ML-r2SCAN+rVV10 predicts that GaP (110) [F-43m]/Bi12SiO20 (110) [I23] (remark: this method failed a lab check) has a work of separation of 0.68 J/m².

ML-r2SCAN+rVV10 gives I4/mcm TiSb2(110) on Fm-3m Cu(111), fit 4 (remark: this method failed a lab check) a work of separation of 2.37 J/m².